ML-r²SCAN+rVV10 with HSE06 band edges predicts that Nd on Li's site in Li3Nd3In2SeS8 (space group P21) (in the growth that favours it most) (remark: further charges may be stable) has an E$_{form}$ (E$_{F}$ at midgap) of 1.11 eV.